monoclinic potassium tetrachlorocobaltate [P2₁/c, #14] | ML-r2SCAN+U+rVV10 | hole eff. mass: 15.0 m₀
glassy 64.7Ta₂O₅·27.6SnO₂·7.8Bi₂O₃ | ML-r2SCAN+rVV10 (remark: a learned potential made the glass) | ΔE_form: -2.75 eV per atom
TaWB2 [Pmc21], (112) surface | ML-r2SCAN+rVV10 | work function Φ: 4.63 eV
orthorhombic Br₂Cl₄HfRb₂ [Fmmm, #69] | ML-r2SCAN+rVV10 | predicted electronic band gap: 3.92 eV
monoclinic C₅H₄AgN₂O₆Re [P2₁/c, #14] | ML-r2SCAN+rVV10 | bulk modulus B0: 25.3 GPa
glassy 71SiO₂·9.5La₂O₃·8.9Al₂O₃·10.7TiO₂ | ML-r2SCAN+rVV10 (remark: a learned potential made the glass) | ΔE_form: -3.17 eV per atom
monoclinic Br₂OsSe₂ [C2/m, #12] | ML-r2SCAN+rVV10 | hole eff. mass: 1.53 m₀
Re(0001) on YAlO3(010) (orthorhombic perovskite structure) | ML-r2SCAN+rVV10 with HSE06 band edges | Schottky barrier Φn: 3.85 eV
R-3m MgAl2Se4(0001) on Fm-3m TaN(100) | ML-r2SCAN+rVV10 (remark: this method failed a lab check) | work of separation: 0.53 J/m^2
trigonal Pb₂Se₂SrTe [P-3m1, #164], (0001) face | ML-r2SCAN+rVV10 | ionization potential (IP): 5.14 eV
monoclinic Cu₃OPSe₃ [Cm, #8], chromium at the copper position | ML-DD-RSH-CAM (remark: further charges may be stable) | ε(+/0) − Ev: 1.16 eV
MoFe2B4 [Immm], Fe and Mo on each other's sites, charge: 0 | ML-r2SCAN | swap energy ΔE_swap for two nearby atoms: 1.51 eV